# Properties predicted by machine learning for real and hypothetical materials (not calculations)

ML-r2SCAN predicts that tetragonal Ti-Mo-Au compound Ti2MoAu (P4/mmm) has an elastic constant (C11) of 246 GPa.
ML-r2SCAN gives tetragonal Pt5SiP (P4/mmm) an elastic constant (C11) of 298 GPa.
ML-r2SCAN predicts that triclinic Y-Sc-Mg compound YScMg3 (P-1) has an elastic constant (C11) of 82 GPa.
ML-r2SCAN+U and PBEsol+U predicts that rhombohedral strontium molybdenum iridium oxide SrMoIrO6 (R-3) has an elastic constant (C11) of 210 GPa.
ML-r2SCAN gives tetragonal Nb-Rh-Pd compound NbRhPd2 (P4/mmm) an elastic constant (C11) of 338 GPa.
ML-r2SCAN+U gives trigonal silver copper nickel fluoride AgCuNiF6 (P-31c) an elastic constant (C11) of 125 GPa.
ML-r2SCAN predicts that orthorhombic Ba-Ga-Mo compound Ba4Ga3Mo (Pmm2) has an elastic constant (C11) of 46 GPa.
ML-r2SCAN predicts that monoclinic K3NaSb8O22 (P21/m) has an elastic constant (C11) of 154 GPa.
ML-r2SCAN predicts that monoclinic Ca-Mn-Ni compound Ca2MnNi2 (C2/m) has an elastic constant (C11) of 86 GPa.
ML-r2SCAN predicts that orthorhombic Ba-La-Y-Pd compound Ba3LaY2Pd6 (Amm2) has an elastic constant (C11) of 78 GPa.
ML-r2SCAN predicts that tetragonal Si5As4W (I4/mmm) has an elastic constant (C11) of 187 GPa.
ML-r2SCAN predicts that CoNiAs4 (P21/c) has an elastic constant (C11) of 244 GPa.